Surrogate-model predictions

monoclinic HfO2, substitutional Be on the Hf site and one Nb atom in place of a host Hf atom side by side
functional: ML-predicted HSE06
binding energy of the -1 complex: 0.78 eV

wurtzite GaN, Hf on Ga's site next to interstitial H
functional: ML-predicted HSE06
binding energy for E_F pinned at mid-gap: -0.27 eV